Values estimated by a neural network (not calculations).

Th6AlS5 (131) (space group C2/m, #12) by ML-BEEF-vdW, on RPBE's structures => adsorption energy ΔE_O calculated with the BEEF-vdW functional -2.21 eV
HfGaAl2 (space group I4/mmm), (112) surface by an ML model of the study of adsorption in HSE06 (starting from r2SCAN+rVV10's structures) => E_ads(H) from HSE06 -0.53 eV
La12Ag7Al2 (0001) (space group P-3, #147) by ML-RPBE => energy of nitrogen adsorption with the revised Perdew–Burke–Ernzerhof (RPBE) functional -2.14 eV
Ta3Pd13 (111) (space group Amm2, #38) by ML-RPBE => energy of hydrogen adsorption with the revised Perdew–Burke–Ernzerhof (RPBE) functional -0.45 eV
LaAl8Ga7Fe2 (001) (space group P4/mmm, #123) by ML-r2SCAN => O adsorption energy (r2SCAN) -1.22 eV
Ti6WIn (0001) (space group R-3m, #166) by ML-BEEF-vdW, on RPBE's structures => CO adsorption energy (BEEF-vdW) -3.00 eV
CaMg2Pd (space group Cmcm), (010) surface by ML-r2SCAN => CO adsorption energy using the regularized-restored SCAN (r²SCAN) functional -1.01 eV
CoPd2Sn (space group Fm-3m), (110) surface by ML-RPBE => energy of oxygen adsorption with the revised Perdew–Burke–Ernzerhof (RPBE) functional 0.60 eV
TiWC2 (space group R-3m), (10-14) surface by ML-RPBE => energy of hydrogen adsorption with the revised Perdew–Burke–Ernzerhof (RPBE) functional 0.09 eV
RuNi3Si4 (space group Pm), (011) surface by an ML model of the study of adsorption in HSE06+D4 (starting from r2SCAN+rVV10's structures) => adsorption energy of oxygen from HSE06 with the D4 dispersion correction -0.41 eV
TiGa3Al2 (0001) (space group P-3m1, #164) by an ML model of the study of adsorption in HSE06+D4 (starting from r2SCAN's structures) => adsorption energy of sulfur from HSE06 with the D4 dispersion correction -1.25 eV
W7TaSi4 (001) (space group P4mm, #99) by ML-RPBE => energy of hydrogen adsorption with the revised Perdew–Burke–Ernzerhof (RPBE) functional -0.50 eV
La2FeSi2 (510) (space group C2/m, #12) by ML-RPBE => energy of nitrogen adsorption with the revised Perdew–Burke–Ernzerhof (RPBE) functional -1.33 eV
Sb3Cr8Ga (space group P3m1), (0001) surface by ML-RPBE => energy of sulfur adsorption with the revised Perdew–Burke–Ernzerhof (RPBE) functional -1.76 eV
K2Pd2Sn (10-11) (space group P-3m1, #164) by ML-RPBE => energy of oxygen adsorption with the revised Perdew–Burke–Ernzerhof (RPBE) functional 0.21 eV
Zr4MoC5 (0001) (space group R-3m, #166) by ML-RPBE => energy of sulfur adsorption with the revised Perdew–Burke–Ernzerhof (RPBE) functional -2.56 eV